# A fitted model's guesses for real and hypothetical materials (not calculations)

compound  functional  remark  reversible work per unit area to separate the interface into two free surfaces [J m-2]
CuPd (110) deposited on BP (110)  ML-r2SCAN+rVV10  this method failed a lab check  2.7
Sb (0001) deposited on BiOCl (001)  ML-r2SCAN+rVV10  this method failed a lab check  0.3